This document contains no calculations or measurements, only machine-learned estimates of what each named method would give. Some random noise has been added.

Checked the estimated HSE total binding energy (energy released on assembling the neutral cluster from isolated neutral defects) for a monovacancy with two N and one In substituted in its first shell in Ge and got about 4.61 eV.
Estimated r²SCAN+rVV10 work of separation (relaxed, with the impurity staying on whichever surface gives the lower energy) for the Cu3Au(111)/Co2Si-structured dinickel silicide (101) boundary decorated with Ti at an areal density of 13.7 nm^-2 (remark: this method has passed no lab check, and failed one on pairs that react): 3.9 J/m².
With the estimated r²SCAN functional, the relaxed work of separation for iron(110) on BaO-ended cubic perovskite-structured barium titanate (001) with O at an areal density of 3.2 nm^-2 trapped beneath the film (remark: not checked against measurements) works out to 0.05 J/m².
When a single Ge atom replacing Si located at the silicon(100)/AuSn boundary (remark: an idealized interface) is treated with estimated r²SCAN, the segregation energy (dopant energy at the best interface site minus that inside the semiconductor) is about -0.2 eV.
We consider S at an interstitial site where cadmium meets silicon(110) (remark: an idealized interface), for which the estimated r²SCAN dopant segregation energy is -2.5 eV.
The value we adopt for the estimated HSE binding energy Eb (neutral defects, energy released on pairing) of Bi on O's site next to interstitial Pt in α-quartz SiO2 (P3221) is 5.4 eV.
The binding energy Eb (positive = bound) for neutral defects for Ta on Si's site next to interstitial Pd in zinc-blende SiGe (F-43m, an ordered alloy), according to estimated HSE, is about 1.0 eV.
With estimated r²SCAN+rVV10, the separation energy per unit area (after relaxation, impurity kept on the side that minimizes the energy) for an overlayer of nickel(111) on matlockite-structured lanthanum oxybromide (001) with 1.3e15 atoms/cm² of P at the buried interface (remark: this method failed a lab check: a work of adhesion's change between two substrates) is 0.5 J/m².
If you need the work of separation for gold(111) on rutile-structured ruthenium dioxide (110) with 6.8 atoms/nm² of Cl between them (remark: not checked against measurements), estimated r²SCAN gives 0.4 J/m².
Evaluating the interfacial work of separation (both surfaces relaxed, impurity retained by the one that binds it more strongly) for chromium(110) on rock salt-structured vanadium carbide (001) with an amount of C equivalent to 3/4 ML where the two meet (remark: this method has passed no lab check, and failed one on pairs that react) with estimated r²SCAN+rVV10 gives about 1.8 J/m².
For a system consisting of diamond-cubic Ge (Fd-3m) containing Ni at an interstitial site attached to a cluster of two S substituted next to a vacancy, the estimated HSE interstitial detachment energy (cost of moving the added interstitial far from the cluster, all species neutral) is 2.5 eV.
Modelling the TaRh3/silicon(100) interface with an interstitial Zn atom (remark: an idealized interface) with estimated r²SCAN, one finds that the interfacial segregation energy (energy at the preferred interface site, taking the semiconductor interior as zero) is -1.7 eV.
